Surrogate-model predictions

I4/mcm Fe2B(101) on F-43m ZnSe(110) by ML-estimated r2SCAN+rVV10 (remark: this method failed a lab check: work of separation) -> work of separation 1.2 J/m²
AgMg(110) deposited on Hf-terminated strontium hafnate (101) by ML-estimated r2SCAN+rVV10 (remark: this method failed a lab check: a work of adhesion's change between two substrates) -> work of separation 1.1 J/m²
cubic TiIr3(100) on a rhombohedral MgAl2Se4(0001) substrate by ML-estimated r2SCAN+rVV10 (remark: this method failed a lab check: work of separation) -> work of separation 1.3 J/m²
P-3m1 CaZn2As2(0001) on Cmcm BaZnOS(011) by ML-estimated r2SCAN+rVV10 -> work of separation 0.8 J/m²
bcc vanadium(100) on a monoclinic tantalum trisulfide (10-2) substrate by ML-estimated r2SCAN+rVV10 -> work of separation 3.4 J/m²
Pm-3m HoMg(110) on Pnnm Ti2Se(010) by ML-estimated r2SCAN+rVV10 -> work of separation 2.4 J/m²
cubic rubidium calcium fluoride (100) on a rhombohedral NaTmS2(10-14) substrate by ML-estimated r2SCAN+rVV10 -> work of separation 0.7 J/m²
hexagonal iron monostannide (0001) on a rhombohedral aluminum fluoride (0001) substrate by ML-estimated r2SCAN+rVV10 (remark: this method failed a lab check: work of separation) -> work of separation 0.6 J/m²
hexagonal dysprosium(0001) on a bcc cesium(110) substrate by ML-estimated r2SCAN+rVV10 -> work of separation 0.6 J/m²
orthorhombic dicobalt silicide (100) on a monoclinic Ni3Sn4(100) substrate by ML-estimated r2SCAN+rVV10 -> work of separation 3.8 J/m²
orthorhombic BaPdS2(010) on a rhombohedral yttrium oxyfluoride (0001) substrate by ML-estimated r2SCAN+rVV10 -> work of separation 0.4 J/m²
tetragonal niobium arsenide (101) on a rhombohedral barium hexafluorostannate (11-20) substrate by ML-estimated r2SCAN+rVV10 (remark: this method failed a lab check: work of separation) -> work of separation 0.5 J/m²